Machine-learning estimates:

Ca3Ge (space group P63/m)
functional: ML-r2SCAN
modulus of rigidity (G): 19.3 GPa